Properties predicted by machine learning for materials that may not exist (not first-principles results)

Calculations on SiN2O7 (space group P-1) with ML-r²SCAN+rVV10 yield a predicted E_gap of 3.39 eV.
Calculations on CaLa4Ru (space group P21/m) with ML-r2SCAN yield a predicted E_gap of 0.00 eV.